Predictions of a model fitted to DFT for materials that may not exist

We ran ML-HSE06 with spin–orbit coupling on the InAs/In$_{0.25}$Al$_{0.75}$As$_{0.125}$Sb$_{0.875}$ interface on GaSb(001) (remark: this method failed a lab check) and found that its E$_c$(In$_{0.25}$Al$_{0.75}$As$_{0.125}$Sb$_{0.875}$) - E$_c$(InAs) is 1.4 eV. When copper hopping between interstitial positions in Cu$_2$BaSb$_3$ (space group No. 25) (ion charge: 3, path: the easiest) is calculated with ML-HSE06 on a learned potential's paths, the activation energy for migration is 0.3 eV. We ran ML-r2SCAN on Ag$_2$Al$_2$Sc$_3$H$_{12}$F$_5$ (space group No. 148) and found that its electronic contribution to the dielectric constant from r2SCAN is 4.4. When amorphous Sb18Ge19Te63 is calculated with ML-r2SCAN+rVV10 (remark: a learned potential made the glass), the ΔE$_f$ is 0.0 eV/atom. When sulfur hopping between interstitial positions in TaCuBa$_2$S$_5$ (space group No. 36) (path: the easiest) is calculated with ML-r2SCAN+rVV10 on a learned potential's paths, the activation energy for migration is 0.5 eV. We ran ML-r2SCAN+rVV10 on MnYCsS$_3$ (space group No. 63) and found that its compression modulus is 32 GPa. When amorphous Fe91B7Sb2 is calculated with ML-r2SCAN (remark: a learned potential made the glass), the ΔE$_f$ is 0.1 eV/atom. We ran ML-r2SCAN on Pd$_3$Sn$_{13}$InVLa$_9$ (space group No. 164) and found that its ħω_p is 1.8 eV. We ran ML-r2SCAN, quasi-harmonic to first order on FeMn$_2$Ti$_3$Sc$_6$ (space group No. 166) and found that its α$_V$/3 at 300 K (r2SCAN) is 11 ppm/°C. When NiTa$_{18}$Zr$_{15}$Hf$_2$ (space group No. 166) is calculated with ML-PBEsol, the compression modulus is 139 GPa. We ran ML-r2SCAN+rVV10 on monolayer arsenene contacted by Ag(110) and found that its unrelaxed interfacial cleavage energy is 0.8 J m-2. We ran ML-r2SCAN+rVV10 on Ag$_2$ZnSiS$_4$(010) on SnO$_2$(100), fit 2 (remark: this method failed a lab check) and found that its work of separation is 0.6 J m-2.